Surrogate-model predictions

Formula	Space group	System	Method	Remark	Result
fluorite CaF2	-	Lu-on-Ca substitution paired with Si substituting for F at nearest-neighbour distance	ML-predicted HSE06	shallow levels aren't counted	+1/0 level, VBM-referenced 4.42 eV
θ-Al2O3	-	Pd(i)(+1)	surrogate r2SCAN	-	kinetic barrier to long-range diffusion 0.36 eV
baddeleyite-type HfO2	-	Be_Hf substitutional defect adjacent to Ag occupying one Hf site	ML-predicted HSE06	-	complex binding energy for total charge -2 1.28 eV
3C-SiC	F-43m	first-neighbour pair formed by Zn substituting for Si and Pd on the Si sublattice	surrogate HSE06	-	binding energy (positive if they attract) (Pd_Si(+1) + Zn_Si(0) → Pd_Si–Zn_Si(+1)) 0.68 eV
zinc-blende AlAs	F-43m	Mg on Al's site next to interstitial Be	estimated HSE06	shallow levels aren't counted	+1/-1 level, VBM-referenced 1.61 eV
Y2O3	Ia-3	Mn_Y-V_Y pair with charge -3, bixbyite	ML-r2SCAN	-	migration energy 2.3 eV
zinc-blende InP	F-43m	Fe_In-Li_i pair	ML-predicted HSE06	-	energy lowering upon pairing, Fe_In(-1) + Li_i(+1) → Fe_In–Li_i(0) 0.49 eV
wurtzite ZnO	-	nearest-neighbor pair of a Si atom occupying a Zn site and a Hf atom occupying a Zn site	estimated HSE06	shallow levels aren't counted	thermodynamic +4/+3 level above the valence band 2.14 eV
crystalline InGaZnO4, with Ga and Zn ordered in rows	-	Cr interstitial beside Ga replacing a Zn atom	estimated HSE06	-	energy gain upon Ga_Zn(+1) + Cr_i(+3) → Ga_Zn–Cr_i(+4) -1.52 eV
SiGe, ordered as zinc blende (the real alloy is random)	-	vacant Ge site next to In substituting for Ge	ML-estimated HSE06	shallow levels aren't counted	E(-1/-2) − E_VBM 0.78 eV
bulk 2H-WSe2	-	nearest-neighbor pair of a Mo atom occupying a W site and a C atom occupying a Se site	surrogate HSE06	-	binding energy for C_Se(-1) + Mo_W(0) → C_Se–Mo_W(-1) -0.07 eV
HfZrO4	Pc	complex of B substituting for Zr and one In atom in place of a host Hf atom at nearest-neighbour separation, an ordered alloy	surrogate HSE06	shallow levels aren't counted	+1/0 level, VBM-referenced 0.77 eV
monoclinic ZrO2	-	substitutional Si on the O site paired with the Ba_Zr substitutional defect at nearest-neighbour distance	estimated HSE06	-	binding energy with pair and constituents neutral 4.71 eV
cubic BAs	-	1NN complex of the Ca-on-B substitution with Nb occupying one B site	ML-estimated HSE06	-	complex binding energy with E_F at the valence band's top 0.31 eV
α-quartz SiO2	P3221	nearest-neighbor pair of substitutional Hf on the Si sublattice and Ga in place of one O atom	ML-estimated HSE06	shallow levels aren't counted	+1/0 level below the conduction band minimum 3.89 eV
rutile SnO2	-	niobium replacing a tin atom beside niobium at a tin site	ML-HSE06	-	charge-conserving binding energy for Nb_Sn(+1) + Nb_Sn(+1) → Nb_Sn–Nb_Sn(+2) -0.18 eV